These calculated values have been blurred a little, so none is exact.

If approximate r2SCAN meta-GGA is used for interstitial B (Bᵢ) diffusion in zircon-type ZrSiO₄ (charge state +3), the resulting upper bound on the migration barrier (in all three dimensions) is 2.61 eV.
The upper bound on the migration barrier (in all three dimensions) for Cr migration by the interstitial mechanism in GeO2 (P42/mnm, rutile, charge +3, unpaired electrons: 3), according to approximate r2SCAN meta-GGA, is about 1.46 eV.
Entry for interstitial Ga (Gaᵢ) diffusion in wurtzite AlN (charge state +1): approximate r2SCAN meta-GGA upper bound on the migration barrier (in all three dimensions) = about 1.84 eV.
Approximate r2SCAN meta-GGA predicts the upper bound on the migration barrier (in all three dimensions) for interstitial Zr (Zrᵢ) diffusion in wurtzite AlN (charge state +2) to be 2.16 eV.
In the approximate r2SCAN meta-GGA description of interstitial Ge (Geᵢ) diffusion in tetragonal SnO (charge state +2), the upper bound on the migration barrier (in all three dimensions) is about 0.92 eV.
For interstitial Cr (Crᵢ) diffusion in polar orthorhombic HfO₂ (charge state +3, unpaired electrons: 3), approximate r2SCAN meta-GGA gives the upper bound on the migration barrier (within the (0 1 0) plane) as 3.17 eV.
The approximate r2SCAN meta-GGA prediction for the upper bound on the migration barrier (in all three dimensions) of migration of the Pt_Ru–V_Ru pair in hcp Ru is 2.11 eV.
Evaluating the upper bound on the migration barrier (in all three dimensions) for migration of the Sn_Ni–V_Ni pair in orthorhombic NiSi with approximate r2SCAN meta-GGA gives about 3.3 eV.
Approximate r2SCAN meta-GGA | interstitial Fe (Feᵢ) diffusion in bulk 2H-WSe₂ (charge state +1, unpaired electrons: 3) | upper bound on the migration barrier (in all three dimensions) | about 2.11 eV
This section concerns migration of the Si_Ti–V_Ti pair in hcp Ti, whose upper bound on the migration barrier (in all three dimensions) in approximate r2SCAN meta-GGA is about 1.3 eV.
